film of crystalline V<sub>3</sub>Zr on amorphous zirconia
functional: ML-r2SCAN meta-GGA
remark: a learned potential made the glass; this method failed a lab check
effective work function of the metal on the dielectric: 3.59 eV

film of Si<sub>3</sub>Nb on amorphous zirconia
functional: ML-r2SCAN meta-GGA
remark: a learned potential made the glass; this method failed a lab check
effective work function of the metal on the dielectric: 3.92 eV

film of Ir<sub>3</sub>Y on amorphous hafnium oxide
functional: ML-r2SCAN meta-GGA
remark: a learned potential made the glass; this method failed a lab check
effective work function of the metal on the dielectric: 3.95 eV

film of largely disordered BeRh on amorphous zirconia
functional: ML-r2SCAN meta-GGA
remark: a learned potential made the glass; this method failed a lab check
effective work function of the metal on the dielectric: 4.14 eV